Estimated by a model fitted to DFT

* orthorhombic ZrGe2(001) with a trigonal Ti2O(10-10) overlayer: estimated r2SCAN+rVV10 interface separation energy 3.69 J/m²
* P42/mnm TaO2(110) on P-3m1 Nd2O2S(0001): estimated r2SCAN+rVV10 (remark: this method failed a lab check: work of separation) interface separation energy 1.32 J/m²
* R-3m PtTe(0001) on Pm-3m SrTl(100): estimated r2SCAN+rVV10 interface separation energy 1.6 J/m²
* TaN(10-10) (P-6m2) with a hexagonal Be(0001) overlayer: estimated r2SCAN+rVV10 interface separation energy 1.95 J/m²
* rhombohedral GaF3(10-14) with a tetragonal MoO2(001) overlayer: estimated r2SCAN+rVV10 (remark: this method failed a lab check: work of separation) interface separation energy 1.56 J/m²
* cubic MgAu(111) with a hexagonal NbSe2(0001) overlayer: estimated r2SCAN+rVV10 interface separation energy 1.37 J/m²
* cubic LaH2(111) with an orthorhombic Pd3Te2(110) overlayer: estimated r2SCAN+rVV10 interface separation energy 2.15 J/m²
* Fm-3m Fe3Si(111) on P6322 Ni3N(0001): estimated r2SCAN+rVV10 interface separation energy 4.64 J/m²
* tetragonal Ca3BN3(110) with a rhombohedral Al2O3(11-23) overlayer: estimated r2SCAN+rVV10 interface separation energy 1.92 J/m²
* trigonal AlAsO4(10-12) with a cubic LiTl(110) overlayer: estimated r2SCAN+rVV10 (remark: this method failed a lab check: work of separation) interface separation energy 2.62 J/m²
* monoclinic TaTe2(20-1) with a rhombohedral B13C2(0001) overlayer: estimated r2SCAN+rVV10 interface separation energy 1.34 J/m²
* cubic ZnSe2(110) with a cubic ScPtSb(110) overlayer: estimated r2SCAN+rVV10 interface separation energy 1.59 J/m²
* orthorhombic Y3Ge4(001) with a cubic PrPt2(110) overlayer: estimated r2SCAN+rVV10 interface separation energy 2.96 J/m²
* cubic RuAl(111) with a hexagonal Zr2InN(0001) overlayer: estimated r2SCAN+rVV10 interface separation energy 4.89 J/m²
* I4/mmm TiGa3(112) on P63/mmc PtSb(10-10): estimated r2SCAN+rVV10 interface separation energy 1.65 J/m²
* Pm-3m HoHg(111) on C2/m SrBi2O4(100): estimated r2SCAN+rVV10 (remark: this method failed a lab check: work of separation) interface separation energy 1.61 J/m²